# Learned estimates of DFT results for real and hypothetical materials

ML-r²SCAN with spin–orbit coupling run on Tl3La3ZrSe8 (space group R-3m, rhombohedral) finished: valence spin splitting coefficient α = 0.0000 eV Å